# Values estimated by a neural network (not calculations)

crystal  space group  system  method  E_surf [J/m2]
Be12HgMg3Te16 (100) surface  #119  -  ML-DFT (r2SCAN)  0.38
CdZn4Sr (10-11) surface  #191  -  ML-DFT-PBEsol  0.88
Cu2Ga  Cmcm  (001) surface  ML-DFT (r2SCAN)  1.17
Ba3GeO5 (001) surface  #127  -  ML-r2SCAN+rVV10  1.01